Crystal	Space group	Functional	Result
Ba2SrNi6H18	Pmm2	ML-DFT (r2SCAN)	total magnon bandwidth W_mag 329 meV
NdBi₂O₄I	P4/mmm	ML-r2SCAN with spin–orbit coupling	spin-splitting strength α in the conduction band 0.0000 eV Å